# Approximate values from a learned model for possibly hypothetical materials

formula; space group; theory; shear elastic modulus [GPa]
K12Mn6Au2S3Br16; P-1; ML-r2SCAN+rVV10; 8.4
CrMo2N2; P6_3/mmc; ML-r²SCAN; 181
La3Cu2Ag4; C2/m; ML-r²SCAN; 14.5
NaCoCr4O8; P4_3; ML-r2SCAN+U; 66
TbLaF6; P321; ML-r²SCAN; 47.7
La7BCl12; R-3; ML-r2SCAN+rVV10; 14.7
IrNb2Bi4; R-3m; ML-r²SCAN; 17.7
Zr4CaSi7; P-1; ML-r²SCAN; 80
In2MoTeO8; Cmmm; ML-r²SCAN; 78
LaCr3Mo16O52; P-1; ML-r2SCAN+U; 32.6
Pa3Ti2B7Ir10; P2_12_12_1; ML-r²SCAN; 115
Nb3Ga3C5; P6_3/mmc; ML-r²SCAN; 148